A fitted model's guesses (not simulated directly):

[ML-r2SCAN+rVV10 with HSE06 band edges] film of Fm-3m Ni(110) on Ia-3 In2O3(100) (remark: this method failed a lab check): n-type Schottky barrier height = -0.18 eV
[ML-r2SCAN+rVV10 with HSE06 band edges] film of P4/mmm BaNb7O9(001) on R-3m KSmS2(10-14) (remark: this method failed a lab check; 4f levels left out): n-type Schottky barrier height = 0.91 eV
[ML-r2SCAN+rVV10 with HSE06 band edges] Fd-3m MgCu2(111) on R-3m B6P(01-12), fit 2 (remark: this method failed a lab check): n-type Schottky barrier height = 1.40 eV
[ML-r2SCAN+rVV10 with HSE06 band edges] film of P6/mmm LaZn5(11-21) on Pnma YF3(111) (remark: this method failed a lab check): n-type Schottky barrier height = 3.17 eV
[ML-r2SCAN+rVV10 with HSE06 band edges] Pm-3m YPt3(100) on F-43m BP(110) (remark: this method failed a lab check): n-type Schottky barrier height = 1.33 eV
[ML-r2SCAN+rVV10 with HSE06 band edges] film of Imm2 Cu2GeTe3(101) on P-62m CaP(10-10) (remark: this method failed a lab check): n-type Schottky barrier height = 0.61 eV
[ML-r2SCAN+rVV10 with HSE06 band edges] Pm-3m NbRh3(111) on Cmcm CaPtO3(001) (remark: this method failed a lab check): n-type Schottky barrier height = 1.54 eV
[ML-r2SCAN+rVV10 with HSE06 band edges] film of Ccce AuSn4(010) on R-3m CaCN2(01-12) (remark: this method failed a lab check): n-type Schottky barrier height = 2.82 eV
[ML-r2SCAN+rVV10 with HSE06 band edges] C2/m Pt3Si(110) on Pnna BiNbO4(100), fit 2 (remark: this method failed a lab check): n-type Schottky barrier height = 1.51 eV
[ML-r2SCAN+rVV10 with HSE06 band edges] film of Pm-3m ThTe(100) on P63mc CdSe(11-20) (remark: this method failed a lab check): n-type Schottky barrier height = -0.39 eV
[ML-r2SCAN+rVV10 with HSE06 band edges] film of Fm-3m NiSi2(111) on Pnma CaSnO3(100) (remark: this method failed a lab check): n-type Schottky barrier height = 0.20 eV
[ML-r2SCAN+rVV10 with HSE06 band edges] film of P6/mmm YSi2(11-20) on R-3m Sb2Te3(0001) (remark: this method failed a lab check): n-type Schottky barrier height = -0.36 eV
[ML-r2SCAN+rVV10 with HSE06 band edges] film of Pm-3m NbIr3(110) on P63/mmc AgAlO2(10-10) (remark: this method failed a lab check): n-type Schottky barrier height = 0.84 eV
[ML-r2SCAN+rVV10 with HSE06 band edges] film of Cmcm YGe(001) on F-43m YNiBi(100) (remark: this method failed a lab check): n-type Schottky barrier height = 0.18 eV
[ML-r2SCAN+rVV10 with HSE06 band edges] Fm-3m Al(100) on Imma Zn2SnO4(011) [spinel (111)] (remark: this method failed a lab check): n-type Schottky barrier height = -0.21 eV
[ML-r2SCAN+rVV10 with HSE06 band edges] film of Pm-3m Fe4N(110) on R3m InSe(0001) (remark: this method failed a lab check): n-type Schottky barrier height = 0.48 eV